Machine-learning estimates, not calculations

Cu$_{3}$Au(111)/Ba$_{3}$Nb$_{2}$O$_{8}$(0001) interface by estimated r2SCAN+rVV10 (remark: this method failed a lab check: work of separation) → work of separation W$_{sep}$ 0.45 J m-2
TaNi$_{2}$(110)/Pt(110) interface by estimated r2SCAN+rVV10 → work of separation W$_{sep}$ 5.3 J m-2
I4/mmm In(101) on Cmcm SrSn(001) by estimated r2SCAN+rVV10 → work of separation W$_{sep}$ 1.08 J m-2
Ta$_{2}$Se$_{3}$(10-1)/LaPt$_{2}$(111) interface by estimated r2SCAN+rVV10 → work of separation W$_{sep}$ 1.58 J m-2
AcH$_{2}$(111)/rhombohedral Al$_{2}$O$_{3}$(0001) interface by estimated r2SCAN+rVV10 (remark: this method failed a lab check: work of separation) → work of separation W$_{sep}$ 1.51 J m-2
Na(110)/BaNbO$_{3}$(111) interface by estimated r2SCAN+rVV10 → work of separation W$_{sep}$ 0.9 J m-2
HfTe$_{2}$(0001)/Sb$_{2}$TeSe$_{2}$(0001) interface by estimated r2SCAN+rVV10 (remark: this method failed a lab check: work of separation) → work of separation W$_{sep}$ 0.32 J m-2
Pm-3m PaIr3(100) on I41/a BaMoO4(101) by estimated r2SCAN+rVV10 (remark: this method failed a lab check: work of separation) → work of separation W$_{sep}$ 1.14 J m-2
CaMgC$_{2}$O$_{6}$(10-14)/MgPdF$_{6}$(01-12) interface by estimated r2SCAN+rVV10 → work of separation W$_{sep}$ 0.61 J m-2
Co(0001) on a CrB-structured TaB(111) substrate by estimated r2SCAN+rVV10 (remark: this method has passed no lab check, and failed one on pairs that react) → work of separation W$_{sep}$ 4.55 J m-2
GdScO$_{3}$(001)/RuP$_{2}$(001) interface by estimated r2SCAN+rVV10 → work of separation W$_{sep}$ 1.8 J m-2
Fm-3m Th(100) on I-42d SiO2(100) by estimated r2SCAN+rVV10 (remark: this method failed a lab check: work of separation) → work of separation W$_{sep}$ 2.65 J m-2
R-3m PdCoO2(01-15) on Pm-3m MgAg(110) by estimated r2SCAN+rVV10 → work of separation W$_{sep}$ 2.55 J m-2
SrGa$_{4}$(112)/BaO(100) interface by estimated r2SCAN+rVV10 (remark: this method failed a lab check: work of separation) → work of separation W$_{sep}$ 0.69 J m-2
Nb$_{2}$Se$_{3}$(10-1)/Cr$_{2}$O$_{3}$(01-12) interface by estimated r2SCAN+rVV10 (remark: this method failed a lab check: work of separation) → work of separation W$_{sep}$ 0.78 J m-2
Fm-3m NbC(100) on I-42m Cu2CdSiTe4(001) by estimated r2SCAN+rVV10 (remark: this method failed a lab check: work of separation) → work of separation W$_{sep}$ 1.01 J m-2